Within ML-r2SCAN, Ho6WO12 (R-3) (at 300 K) is found to have a κ<sub>lat</sub> without phonon-isotope scattering of 4 W/(m K).